Surrogate-model predictions

compound; space group; case; functional; binding energy (positive if they attract) (Be_Ga(-1) + I_P(+2) → Be_Ga–I_P(+1)) [eV]
zinc-blende GaP; F-43m; Be_Ga-I_P pair; surrogate HSE06; 1.17